Machine-learning estimates, not calculations

According to ML-predicted HSE06, Zn_i diffusion in cuprite copper(I) oxide (2+ charge state) has a migration barrier of 0.23 eV.
At the ML-estimated HSE06 level, Mo substituting for Hf complexed with Te substituting for O in baddeleyite-type hafnia shows an association energy (n-type limit, EF = Ec, isolated defects minus complex) of 1.22 eV.
At the ML-predicted HSE06 level, Al on Ge's site next to In on Ge's site in diamond-cubic Ge in Fd-3m (remark: shallow levels aren't counted) shows an acceptor level (0/-) above Ev of 0.15 eV.
At the ML-estimated HSE06 level, P substituting for Si complexed with S substituting for O in sinoite (disilicon dinitride oxide) shows an association energy (P_Si^{•} + S_O^{×} ⇌ (P_Si–S_O)^{•}, isolated defects minus complex) of 0.5 eV.
According to ML-estimated HSE06, Li substituting for C complexed with Pt substituting for Si in 4H-silicon carbide in #186 has an association energy (p-type limit, EF = Ev, isolated defects minus complex) of 1.77 eV.
According to estimated HSE06, Re on Zr's site next to interstitial F in monoclinic ZrO2 in P21/c (remark: shallow levels aren't counted) has an acceptor level (0/-) below Ec of 1.3 eV.
According to ML-estimated r2SCAN, Bi_i diffusion in rutile germania (3+ charge state) has a migration barrier of 1.76 eV.
At the surrogate HSE06 level, Na substituting for Hf complexed with Sc substituting for Zr in ordered Hf0.5Zr0.5O2 in #7 (ordered alloy) shows an association energy (neutral defects, isolated defects minus complex) of 0.86 eV.
At the ML-predicted HSE06 level, Ta substituting for Al complexed with a vacancy on the Al sublattice in wurtzite aluminum nitride (remark: shallow levels aren't counted) shows a double donor level (2+/+) above Ev of 0.61 eV.
At the ML-estimated HSE06 level, migration of the Sc_Cd–V_Cd pair in zinc-blende cadmium telluride (1- charge state) shows a migration barrier of 1.23 eV.
At the ML-predicted HSE06 level, In substituting for Ca complexed with Sn substituting for Ca in cubic calcium fluoride shows an association energy (In_Ca′ + Sn_Ca′′ ⇌ (In_Ca–Sn_Ca)′′′, isolated defects minus complex) of 0.07 eV.
According to ML-estimated HSE06, Si on Ga's site next to Te on O's site in β-Ga2O3 in C2/m (remark: shallow levels aren't counted) has a transition level (3+/+) below Ec of 2.98 eV.
According to ML-predicted HSE06, Ba substituting for Ti complexed with Se substituting for O in anatase titania in #141 has an association energy (EF = Ev + Eg/2, isolated defects minus complex) of 1.02 eV.
At the ML-HSE06 level, Li on Zn's site next to P on Te's site in ZnTe in F-43m shows an association energy (neutral defects, isolated defects minus complex) of -0.11 eV.
According to ML-HSE06, Pd on Si's site next to interstitial O in diamond cubic Si in Fd-3m has an association energy (neutral defects, isolated defects minus complex) of 0.57 eV.
According to surrogate HSE06, Nb substituting for Al complexed with Cu in an interstitial position in rhombohedral LAO (remark: shallow levels aren't counted) has a double donor level (2+/+) above Ev of 4.11 eV.
At the ML-estimated HSE06 level, B substituting for In complexed with Cd substituting for In in bixbyite indium(III) oxide in #206 shows an association energy (B_In^{•} + Cd_In^{•} ⇌ (B_In–Cd_In)^{••}, isolated defects minus complex) of 0.38 eV.
According to ML-predicted HSE06, Mg substituting for Ga complexed with O in an interstitial position in zinc-blende gallium(III) arsenide in #216 has an association energy (neutral defects, isolated defects minus complex) of 0.3 eV.
At the ML-HSE06 level, substitutional N complexed with Fe in an interstitial position in diamond (carbon) shows an association energy (N_C^{×} + Fe_i^{•} ⇌ (N_C–Fe_i)^{•}, isolated defects minus complex) of 2.27 eV.
At the estimated HSE06 level, I on O's site next to interstitial N in theta-Al2O3 in C2/m shows an association energy (I_O^{••} + N_i^{••} ⇌ (I_O–N_i)^{••••}, isolated defects minus complex) of -1.39 eV.
At the ML-estimated r2SCAN level, Re_i diffusion in zinc-blende ZnS (2+ charge state) shows a migration barrier of 1.06 eV.
According to surrogate HSE06, C on N's site next to Zn on B's site in h-BN in P63/mmc has an association energy (C_N′ + Zn_B′ ⇌ (C_N–Zn_B)′′, isolated defects minus complex) of -1.42 eV.
According to ML-predicted HSE06, In substituting for Sn complexed with Na substituting for Sn in rutile stannic oxide has an association energy (neutral defects, isolated defects minus complex) of 1.17 eV.
According to estimated HSE06, F in an interstitial position complexed with vanadium in an interstitial position in zinc-blende indium(III) phosphide in #216 (remark: shallow levels aren't counted) has a donor level (+/0) above Ev of 0.96 eV.